Surrogate-model predictions

Compound	Functional	Work of separation [J/m^2]
cubic Fe(100) grown on orthorhombic FeAl3Si2(001)	ML-r2SCAN+rVV10	4.2